Estimates, from a fitted model

For each compound: ML-estimated band gap [eV]; ML-estimated linear thermal expansion coefficient [ppm/°C]; ML-estimated static dielectric constant
Y3Si5As9Se | 1.08 8.6 16.4
Ag0.9Cs0.1GaS2 | 2.65 7.7 8.8
Hg3Te1.8Se0.2Cl2 | 2.51 30.1 19.6
Li2OsI6 | 1.25 29.4 8.1
KBe2FeO3F2 | 2.85 12.5 7.8
Cs2BaNb1.6Ta0.4O7 | 3.54 15.2 41.4
Mg1.94Co0.06Ge | 0.71 15.6 22.9
In0.2Sb1.8Te2Se | 0.46 17.7 143
Cu0.75Co0.25AgO [Cmc21, no. 36] | 1.47 8.0 10.8
NiYb2O4 | 3.52 9.0 16.8
DyBP2H5NO9 | 6.71 16.4 6.4
TaOP | 1.00 6.2 21.2
InYSeO6 | 4.27 7.3 11.9
Cs19Sn4Hg7H19Se19N4 | 1.87 25.2 10.2
Cd3BiP7Se2O26 | 4.48 12.4 10.0
Y0.08Bi0.92ClO [P4/nmm] | 3.29 20.4 46.2
In0.4Gd1.6O3 | 4.71 9.2 13.5
Sr0.97Zn0.03Ru2N2S2 | 0.64 9.4 16.0
CsZr2Se6 [Immm, no. 71] | 1.16 18.2 17.0
B0.9Mn0.1H5C6Br2 | 2.13 26.9 3.84
Mg0.3Cd0.7Se | 2.46 4.4 8.5
LiMgP0.96Cl0.04 | 2.21 15.7 12.1
LaRuS2O | 0.61 11.8 21.7
Lu0.22Tm0.78VO4 | 3.66 4.8 11.0